BaAlSi5O2N7 [P1] was studied in ML-r2SCAN, where its me* equals 0.63 m₀.
Within an ML model of a learned potential, As40Si60 glass is found to have a mass density ρm of 3.81 g/cm^3.
Cd2Sb2Te4S [P-3m1, trigonal] was studied in ML-r2SCAN+rVV10, where its me* equals 0.189 m₀.
Within ML-r2SCAN, a-ZrO2 covered by Sn, with 4.5 interfacial O atoms per nm² (remark: a learned potential made the glass; this method failed a lab check) is found to have an effective workfunction Φ_eff of 4.54 eV.
Within ML-r2SCAN, Si7C6 [P2221, orthorhombic] is found to have a r2SCAN-calculated ε_inf of 7.81.
Within ML-r2SCAN, the (12-30) surface of Fr3(SeO3)Br [P3] is found to have an E_surf of 0.14 J/m2.
Within ML-r2SCAN, the (10-11) face of NaSbTe2 [R-3m, rhombohedral] is found to have an E_surf of 0.27 J/m2.
ZrSc5Zn4 [P4/mmm, tetragonal] was studied in ML-r2SCAN, where its shear modulus G equals 46.1 GPa.